Surrogate-model predictions

We ran estimated r²SCAN+rVV10 on CoPt(001) deposited on hexagonal La(0001) and found that its work of separation per unit area is 4.04 J/m^2.

We ran estimated r²SCAN+rVV10 on In(101) on SrVO3(110) (cubic perovskite structure) (remark: this method has passed no lab check, and failed one on pairs that react) and found that its interface separation energy is 0.65 J/m^2.

We ran estimated r²SCAN+rVV10 on FeRh(100) deposited on NdSb(100) and found that its work of separation per unit area is 2.31 J/m^2.

We ran estimated r²SCAN+rVV10 on Co2FeAl(100) deposited on CdTe(100) (remark: this method failed a lab check: work of separation) and found that its work of separation per unit area is 2 J/m^2.

We ran estimated r²SCAN+rVV10 on ThO2(111) with a Pb(111) overlayer (remark: this method failed a lab check: a work of adhesion's change between two substrates) and found that its interface separation energy is 0.4 J/m^2.

When Pd(001) on B-ended YB2(0001) (aluminium diboride structure) is calculated with estimated r²SCAN+rVV10 (remark: this method has passed no lab check, and failed one on pairs that react), the interface separation energy is 5.12 J/m^2.

When Nb5Te4(100) deposited on SrMnO3(110) is calculated with estimated r²SCAN+rVV10 (remark: this method failed a lab check: work of separation), the work of separation per unit area is 1.22 J/m^2.

We ran estimated r²SCAN+rVV10 on P6/mmm TaB2(10-12) on P63/mmc Os(10-10) and found that its work of separation per unit area is 4.77 J/m^2.

We ran estimated r²SCAN+rVV10 on Ti3AlC(110) deposited on TaB2(10-12) and found that its work of separation per unit area is 4.81 J/m^2.

When Pt(100) deposited on LaPd3(110) is calculated with estimated r²SCAN+rVV10, the work of separation per unit area is 3.82 J/m^2.

When Ti2GaN(0001) deposited on CaF2(111) is calculated with estimated r²SCAN+rVV10 (remark: this method failed a lab check: work of separation), the work of separation per unit area is 0.81 J/m^2.

We ran estimated r²SCAN+rVV10 on CaMg2N2(0001) deposited on SrCO3(001) and found that its work of separation per unit area is 0.76 J/m^2.

We ran estimated r²SCAN+rVV10 on Ti5Te4(100) deposited on CaSb2O6(10-11) (remark: this method failed a lab check: work of separation) and found that its work of separation per unit area is 1.31 J/m^2.

We ran estimated r²SCAN+rVV10 on tetragonal MoO2(100) deposited on CuAl(10-1) and found that its work of separation per unit area is 1.96 J/m^2.

When R-3c LaCuO3(01-12) on P-3m1 Er2O2Se(0001) is calculated with estimated r²SCAN+rVV10 (remark: this method failed a lab check: work of separation), the work of separation per unit area is 1.59 J/m^2.

We ran estimated r²SCAN+rVV10 on Mg2Sn(110) deposited on Sr2NBr(10-14) and found that its work of separation per unit area is 0.71 J/m^2.

We ran estimated r²SCAN+rVV10 on Im-3m Na(110) on P63/mmc Ta2GaC(0001) and found that its work of separation per unit area is 1.52 J/m^2.

When ZnIn2Te4(100) deposited on ScPtSb(100) is calculated with estimated r²SCAN+rVV10, the work of separation per unit area is 1.11 J/m^2.

When ScNi2(100) deposited on ZnSiAs2(100) is calculated with estimated r²SCAN+rVV10 (remark: this method failed a lab check: work of separation), the work of separation per unit area is 2.57 J/m^2.

When I4/mmm HfH2(101) on R-3m Ba3As2O8(0001) is calculated with estimated r²SCAN+rVV10 (remark: this method failed a lab check: work of separation), the work of separation per unit area is 0.32 J/m^2.

When AlF3(10-11) deposited on BaAgSb(0001) is calculated with estimated r²SCAN+rVV10, the work of separation per unit area is 0.55 J/m^2.

We ran estimated r²SCAN+rVV10 on ThN(110) deposited on BaSb2O6(10-12) (remark: this method failed a lab check: work of separation) and found that its work of separation per unit area is 3.16 J/m^2.

When Pnma ThSe2(101) on Pnma BaSi2O5(100) is calculated with estimated r²SCAN+rVV10, the work of separation per unit area is 0.22 J/m^2.

We ran estimated r²SCAN+rVV10 on Ca3SiO(100) deposited on Si3Ge(112) [diamond structure (110)] and found that its work of separation per unit area is 1.76 J/m^2.